Estimated by a model fitted to DFT

formula, method, remark, work of separation [J/m²]
Ba3MgNb2O9(0001)/ScAl3N4(010) [wurtzite (11-20)] interface, ML-estimated r²SCAN+rVV10, -, 1.75
PrCd(111)/hexagonal MoTe2(0001) interface, ML-estimated r²SCAN+rVV10, this method failed a lab check: work of separation, 1.09
P4/mmm TiAl(101) on I41/amd YSi2(001), ML-estimated r²SCAN+rVV10, -, 3
CdSnAs2(100)/Ba2In2O5(100) interface, ML-estimated r²SCAN+rVV10, -, 2.06
Tb(10-11)/TiTc(110) interface, ML-estimated r²SCAN+rVV10, -, 3.25
Bi2Ir2O7(100)/AuZn(100) interface, ML-estimated r²SCAN+rVV10, -, 2.7
VFeSb(110)/AgCuS(010) interface, ML-estimated r²SCAN+rVV10, -, 2
Pb(111) on IrO2(101) (rutile structure), ML-estimated r²SCAN+rVV10, "this method has passed no lab check, and failed one on pairs that react", 1.62